Estimates, from a fitted model

Columns: ML-estimated room-temperature thermal conductivity [W/(m K)]; ML-estimated characteristic Debye temperature [kelvin]; ML-estimated indentation hardness [gigapascals]
Ba4LuAl3O10 1.53 380 6.8
EuSiPd 9.6 230 4.03
Pt0.99Pd0.02Er0.06Se2 3.12 200 1.60
Sc6Bi0.95Sb0.05S4 5.8 350 4.40
Mn2Ge 7.0 360 5.0
V0.3Sn0.7O1.01 (Fm-3m) 3.32 290 3.62
MnVS3 2.48 330 3.19
TiCoZn 19.4 410 6.2
Ba5Ta4Cl1.2O13.8 1.57 340 7.0
GaSbSe2O 1.39 190 1.95
BaYb4S7 1.26 260 3.05
Ag3SbSe4 0.435 150 0.98
Yb2Nd2In2Si6O21 3.58 490 10.2
LuGe1.97Bi0.03 15.4 280 3.49
Na2ZrSi3O9 2.59 550 7.0
CuBiTe2 (I-42d, No. 122) 1.15 150 1.15